To the reader: each result here is what a machine-learned model estimates the named functional would give, not a calculation or measurement. Some random noise has been added.

The ML-estimated r²SCAN data give the interface segregation energy (lowest-energy interface site minus semiconductor bulk site) for an interstitial Zn atom located at the Ge(110)/Ni3Ge (Cu3Au type) boundary (remark: an idealized interface) as -2.87 eV.
Method: ML-estimated r²SCAN; property: segregation energy (negative when the best interface site is more stable than a site inside the semiconductor); structure: substitutional Zn on the Si site in the interfacial region of NbO/Si(111) (remark: an idealized interface); value: about -2.49 eV.
Note on the complex formed by substitutional Zn on the Ge site and substitutional Mn on the Si site in zinc-blende Si0.5Ge0.5 (long-range-ordered alloy): pair binding energy for neutral defects (positive = bound) with ML-estimated HSE06 is 0.7 eV.
ML-estimated HSE06 predicts the E$_{bind}$ for neutral defects (isolated defects minus complex) for Pt on Al's site next to interstitial Sc in α-Al2O3 (R-3c) to be 4.29 eV.
Based on ML-estimated HSE06, the binding energy (neutral pair from neutral constituents, > 0 is attractive) for a Cl(i)-H(i) pair in anatase titanium(IV) oxide is estimated at 3.13 eV.
If ML-estimated r²SCAN is used for the Pd_i defect at the junction of Al and Si(100) (remark: an idealized interface), the resulting interface segregation energy is -2.5 eV.
What does ML-estimated HSE06 give for the binding energy of the complex for neutral pair from neutral constituents (isolated defects minus complex) of a vacancy of Cd next to Li on Cd's site in zinc-blende CdTe (F-43m)? -0.2 eV.
What does ML-estimated r²SCAN give for the bulk-to-interface segregation energy of an interstitial Cr atom at the plane of contact between Zr2Ag and Ge(100) (remark: an idealized interface)? -3.1 eV.
For reference, the ML-estimated HSE06 binding energy E_b for neutral pair from neutral constituents (isolated defects minus complex) for Be on the Ge site next to Ca on the Ge site in zinc-blende Si₀.₅Ge₀.₅ (F4̄3m, ordered alloy) is 1.1 eV.
The ML-estimated r²SCAN data give the relaxed film-substrate work of separation for a layer of Nb(110) on a substrate of YF3(010) with 3.6e14 atoms/cm² of S sandwiched between them (remark: not checked against measurements) as about 0.3 J/m².
Using ML-estimated r²SCAN, we find that the relaxed work of separation (impurity left on the energetically preferred surface) for the Mg(0001)/baddeleyite-type HfO2(-111) boundary decorated with 4.6e14 N atoms per square centimetre (remark: not checked against measurements) is 1.7 J/m².
Going by ML-estimated r2SCAN+rVV10, the impurity-modified work of separation for Pt3Sn(111) deposited over B at a coverage of 0.88 ML on V-terminated VB2(0001) (remark: this method has passed no lab check, and failed one on pairs that react) should be about 3.5 J/m².
